Task: estimate the ML-r2SCAN result for MnIn2Se3S [P1, triclinic] (at 300 K).
Answer: frequency below which heat is carried (50%) 31.2 cm-1

Q: What does ML-r2SCAN+U give for CrV(P2O7)2 [P1, triclinic] (at 300 K)?
A: The frequency below which heat is carried (50%) is 67.8 cm-1.

Q: What does ML-r2SCAN+rVV10 give for Sr5Bi3F [I4/mcm, tetragonal] (at 300 K)?
A: The frequency below which heat is carried (50%) is 30.6 cm-1.

Task: estimate the ML-r2SCAN result for Dy2MgS4 [I4/mmm, tetragonal] (at 300 K).
Answer: frequency below which heat is carried (50%) 44.4 cm-1

Task: estimate the ML-r2SCAN result for PrGd4YCl2O8 [C2/c, monoclinic] (at 300 K).
Answer: frequency below which heat is carried (50%) 47.4 cm-1

Task: estimate the ML-r2SCAN result for KAgZrSeO2 [P21/m, monoclinic] (at 300 K).
Answer: frequency below which heat is carried (50%) 46.1 cm-1

Q: What does ML-r2SCAN+rVV10 give for Ge5OSe4 [C2] (at 300 K)?
A: The frequency below which heat is carried (50%) is 33.3 cm-1.

Q: What does ML-r2SCAN+rVV10 give for Ba3Ga2Se6 [C2/c, monoclinic] (at 300 K)?
A: The frequency below which heat is carried (50%) is 25.9 cm-1.

Q: What does ML-r2SCAN give for Zr2Se(PSe4)2 [P-3] (at 300 K)?
A: The frequency below which heat is carried (50%) is 26.9 cm-1.

Task: estimate the ML-r2SCAN+U result for TiGaAlO4 [P4122] (at 300 K).
Answer: frequency below which heat is carried (50%) 73.5 cm-1

Q: What does ML-r2SCAN give for SrMn2AsP [I4mm, tetragonal] (at 300 K)?
A: The frequency below which heat is carried (50%) is 62.4 cm-1.

Task: estimate the ML-r2SCAN+U result for Mn6NbO12 [R-3, rhombohedral] (at 300 K).
Answer: frequency below which heat is carried (50%) 65.8 cm-1

Task: estimate the ML-r2SCAN+U result for V3Fe2BO11 [P3] (at 300 K).
Answer: frequency below which heat is carried (50%) 59.9 cm-1

Task: estimate the ML-r2SCAN+U result for RbCo(SO4)2 [P-1] (at 300 K).
Answer: frequency below which heat is carried (50%) 59.4 cm-1

Q: What does ML-r2SCAN give for Ca5Ta7GaS6O18 [C2/c, monoclinic] (at 300 K)?
A: The frequency below which heat is carried (50%) is 44.0 cm-1.

Task: estimate the ML-r2SCAN+rVV10 result for Be6Zn2Te7O [P63/m, hexagonal] (at 300 K).
Answer: frequency below which heat is carried (50%) 38.9 cm-1

Task: estimate the ML-r2SCAN result for PbGaTeS [Cc, monoclinic] (at 300 K).
Answer: frequency below which heat is carried (50%) 22.4 cm-1

Task: estimate the ML-r2SCAN+U result for BaScF5 [C2/c, monoclinic] (at 300 K).
Answer: frequency below which heat is carried (50%) 56.9 cm-1

Task: estimate the ML-r2SCAN result for MnY2S4 [Fd-3m, cubic] (at 300 K).
Answer: frequency below which heat is carried (50%) 40.1 cm-1

Task: estimate the ML-r2SCAN+U result for double perovskite Ca2CrSbO6 (at 300 K).
Answer: frequency below which heat is carried (50%) 83.4 cm-1

Task: estimate the ML-r2SCAN+U result for Bi2MgMnO6 [R3] (at 300 K).
Answer: frequency below which heat is carried (50%) 40.8 cm-1

Q: What does ML-r2SCAN give for Y3AgSnS7 [P63, hexagonal] (at 300 K)?
A: The frequency below which heat is carried (50%) is 35.7 cm-1.

Task: estimate the ML-r2SCAN result for SrCaMgGeSiO7 [P21] (at 300 K).
Answer: frequency below which heat is carried (50%) 62.8 cm-1

Task: estimate the ML-r2SCAN result for BaPd(CO3)F2 [Pbcm] (at 300 K).
Answer: frequency below which heat is carried (50%) 47.4 cm-1

Q: What does ML-r2SCAN give for Cd2Zr2As3P [C2] (at 300 K)?
A: The frequency below which heat is carried (50%) is 33.3 cm-1.

Task: estimate the ML-r2SCAN+U result for magnesium titanate (MgTiO3) [R-3, rhombohedral] (at 300 K).
Answer: frequency below which heat is carried (50%) 99 cm-1

Q: What does ML-r2SCAN give for CaCsO2 [Pna21, orthorhombic] (at 300 K)?
A: The frequency below which heat is carried (50%) is 38.5 cm-1.

Task: estimate the ML-r2SCAN result for MgBe4CN2 [R-3m, rhombohedral] (at 300 K).
Answer: frequency below which heat is carried (50%) 228 cm-1

Q: What does ML-r2SCAN give for BiPTeS3 [P1, triclinic] (at 300 K)?
A: The frequency below which heat is carried (50%) is 22.2 cm-1.

Q: What does ML-r2SCAN give for BaP3 [C2/m] (at 300 K)?
A: The frequency below which heat is carried (50%) is 41.1 cm-1.

Q: What does ML-r2SCAN give for TbHO [P4/nmm] (at 300 K)?
A: The frequency below which heat is carried (50%) is 63.4 cm-1.

Q: What does ML-r2SCAN give for Sn2P3S3 [I422, tetragonal] (at 300 K)?
A: The frequency below which heat is carried (50%) is 30.7 cm-1.